Surrogate-model predictions

| Compound | Symmetry | Case | Theory | Remark | Result |
|---|---|---|---|---|---|
| polar orthorhombic HfO2 | Pca21 | complex formed by lanthanum on the hafnium site and a vacancy on the hafnium sublattice (La_Hf–V_Hf) | ML-estimated DFT-HSE06 | shallow levels aren't counted | ε(-/2-) − Ev 1.97 eV |
| 2H-WSe2 | - | complex formed by gallium on the selenium site and niobium on the tungsten site (Ga_Se–Nb_W) | ML-predicted DFT-HSE06 | - | complex binding energy (Ga_Se[+] + Nb_W[-] + h⁺ ⇌ (Ga_Se-Nb_W)[+], isolated defects minus complex) 0.63 eV |
| hexagonal GaN | - | complex formed by chlorine on the nitrogen site and a vacancy on the nitrogen sublattice (Cl_N–V_N) | surrogate DFT-HSE06 | - | complex binding energy (Cl_N[2+] + V_N[0] ⇌ (Cl_N-V_N)[2+], isolated defects minus complex) 0.54 eV |
| beta-Si3N4 | P63/m | complex formed by titanium on the silicon site and a carbon interstitial defect (Ti_Si–C_i) | ML-DFT-HSE06 | shallow levels aren't counted | ε(0/-) − Ev 3.18 eV |
| diamond cubic Si | - | complex formed by a substitutional magnesium impurity and a carbon interstitial defect (Mg_Si–C_i) | ML-predicted DFT-HSE06 | - | complex binding energy (Mg_Si[0] + C_i[0] ⇌ (Mg_Si-C_i)[0], isolated defects minus complex) 2.05 eV |
| wurtzite AlN | - | complex formed by gallium on the nitrogen site and titanium on the aluminum site (Ga_N–Ti_Al) | estimated DFT-HSE06 | shallow levels aren't counted | ε(5+/4+) − Ev 0.27 eV |
| TiO2 | P42/mnm | F migration by the vacancy mechanism, rutile, on O's site, paired with a vacancy of O, charge +1 | ML-DFT-r2SCAN | - | migration barrier 1.95 eV |
| alpha-Al2O3 | R-3c | complex formed by a copper interstitial defect and a sodium interstitial defect (Cu_i–Na_i) | surrogate DFT-HSE06 | shallow levels aren't counted | ε(0/2-) − Ev 7.97 eV |
| alpha-quartz GeO2 | P3121 | complex formed by selenium on the oxygen site and yttrium on the germanium site (Se_O–Y_Ge) | estimated DFT-HSE06 | - | complex binding energy (Se_O[0] + Y_Ge[-] ⇌ (Se_O-Y_Ge)[-], isolated defects minus complex) 0.22 eV |
| monoclinic ZrO2 | P21/c | interstitial F next to interstitial Fe | surrogate DFT-HSE06 | shallow levels aren't counted | ε(2+/+) − Ev 1.86 eV |
| zinc-blende GaSb | F-43m | complex formed by lanthanum on the gallium site and zinc on the gallium site (La_Ga–Zn_Ga) | surrogate DFT-HSE06 | - | complex binding energy (La_Ga[0] + Zn_Ga[-] + h⁺ ⇌ (La_Ga-Zn_Ga)[0], isolated defects minus complex) 0.11 eV |
| bixbyite In2O3 | - | complex formed by arsenic on the indium site and a vacancy on the indium sublattice (As_In–V_In) | ML-estimated DFT-HSE06 | - | complex binding energy (As_In[2+] + V_In[+] ⇌ (As_In-V_In)[3+], isolated defects minus complex) 0.51 eV |
| monoclinic HfZrO4 | Pc | complex formed by arsenic on the hafnium site and a chromium interstitial defect (As_Hf–Cr_i), an ordered alloy | ML-DFT-HSE06 | - | complex binding energy (As_Hf[3-] + Cr_i[-] ⇌ (As_Hf-Cr_i)[4-], isolated defects minus complex) 0.86 eV |
| cubic MgO | Fm-3m | complex formed by carbon on the oxygen site and titanium on the magnesium site (C_O–Ti_Mg) | ML-estimated DFT-HSE06 | shallow levels aren't counted | ε(0/-) − Ev 4.73 eV |
| β-Ga2O3 | - | vacancy-mediated sodium diffusion on the gallium sublattice, q=-5 | estimated DFT-r2SCAN | - | migration barrier 1.97 eV |
| zinc-blende ZnSe | - | carbon diffusing interstitially, q=+2 | ML-estimated DFT-r2SCAN | - | migration barrier 0.88 eV |
| 3C-SiC | F-43m | complex formed by selenium on the silicon site and an iron interstitial defect (Se_Si–Fe_i) | ML-estimated DFT-HSE06 | shallow levels aren't counted | ε(+/0) − Ev 2.02 eV |
| Cu2O | Pn-3m | Ag on Cu's site next to Sb on Cu's site | ML-DFT-HSE06 | shallow levels aren't counted | ε(+/0) − Ev 1.29 eV |
| SnO | P4/nmm | Ti migration by the interstitial mechanism, tetragonal, charge +1 | ML-estimated DFT-r2SCAN | - | migration barrier 1.05 eV |
| α-BeO | - | complex formed by rhenium on the beryllium site and a chromium interstitial defect (Re_Be–Cr_i) | ML-DFT-HSE06 | shallow levels aren't counted | ε(-/2-) − Ev 8.47 eV |
| zinc-blende ZnTe | - | vacancy-mediated yttrium diffusion on the zinc sublattice, q=-1 | ML-DFT-HSE06 | - | migration barrier 1.55 eV |
| cubic diamond (C) | - | complex formed by a substitutional tin impurity and a potassium interstitial defect (Sn_C–K_i) | estimated DFT-HSE06 | shallow levels aren't counted | ε(+/-) − Ev 5.12 eV |
| zinc-blende AlAs | F-43m | N on As's site next to P on As's site | ML-estimated DFT-HSE06 | - | complex binding energy (neutral defects, isolated defects minus complex) 0 eV |
| zinc-blende ZnS | - | complex formed by zirconium on the zinc site and zirconium on the zinc site (Zr_Zn–Zr_Zn) | ML-predicted DFT-HSE06 | - | complex binding energy (Zr_Zn[+] + Zr_Zn[+] ⇌ (Zr_Zn-Zr_Zn)[2+], isolated defects minus complex) 0.53 eV |
| zinc-blende GaAs | F-43m | complex formed by a manganese interstitial defect and a manganese interstitial defect (Mn_i–Mn_i) | surrogate DFT-HSE06 | shallow levels aren't counted | ε(2+/+) − Ev 0.65 eV |
| 2H-MoS2 | P63/mmc | complex formed by yttrium on the molybdenum site and the molybdenum self-interstitial (Y_Mo–Mo_i) | surrogate DFT-HSE06 | - | complex binding energy (EF at the VBM, isolated defects minus complex) 1.45 eV |
| zinc-blende InP | - | rhenium diffusing interstitially, q=0 | ML-DFT-r2SCAN | - | migration barrier 0.97 eV |
| wurtzite ZnO | - | chromium diffusing interstitially, q=+1 | estimated DFT-r2SCAN | - | migration barrier 0.67 eV |
| sinoite (Si2N2O) | - | complex formed by chlorine on the nitrogen site and lanthanum on the silicon site (Cl_N–La_Si) | ML-predicted DFT-HSE06 | - | complex binding energy (Cl_N[2-] + La_Si[-] ⇌ (Cl_N-La_Si)[3-], isolated defects minus complex) -0.25 eV |
| WC-type TaN | - | vacancy-mediated sodium diffusion on the nitrogen sublattice | ML-predicted DFT-r2SCAN | - | migration barrier 4.38 eV |
| diamond-cubic Ge | Fd-3m | complex formed by a substitutional arsenic impurity and a manganese interstitial defect (As_Ge–Mn_i) | ML-DFT-HSE06 | shallow levels aren't counted | ε(+/0) − Ev 0.59 eV |
| fcc Cu | - | vacancy-mediated potassium diffusion on the copper sublattice | ML-estimated DFT-r2SCAN | - | migration barrier 1.47 eV |